Crystal & Symmetry & System & Functional & Remark & Result \\
\hline
Pnma FeB(001) on Fm-3m K2Se(111) & - & - & ML-r2SCAN+rVV10 & this method failed a lab check & work of separation (WoS) 0.61 J/m^2 \\
orthorhombic Ra2Cu2O5 & Pna21, no. 33 & - & ML-r2SCAN+U+rVV10 & - & predicted band gap 1.36 eV \\
Ca3Zr on amorphous HfSiO4 & - & - & ML-r²SCAN & a learned potential made the glass & work of adhesion W_ad for rigid separation 2.91 J/m^2 \\
tetragonal MoZnAl2 & I4/mmm, no. 139 & (100) surface & ML-r²SCAN & - & E_surf 2.09 J/m^2 \\
tetragonal MnFeNi4 & P4/mmm, no. 123 & - & ML-r²SCAN & - & bare plasma frequency ω_pl 5.75 eV \\
C54-structured TiSi2(001)/Li(110) interface & - & - & ML-r2SCAN+rVV10 & this method failed a lab check & interfacial cleavage energy 1.87 J/m^2 \\
hexagonal Ba2Al2Br & P63/mmc, no. 194 & (10-10) surface & ML-r2SCAN+rVV10 & - & electron work function 2.30 eV \\
LaScO3(010)/Sb(0001) interface & - & - & ML-r2SCAN+rVV10 with HSE06 band edges & - & n-type barrier height 2.94 eV \\